Compound & Symmetry & Case & Theory & Ionization energy [eV] \\
\hline
Sc3In2N5 & R3m & (0001)-oriented surface & ML-r2SCAN+rVV10 & 4.58 \\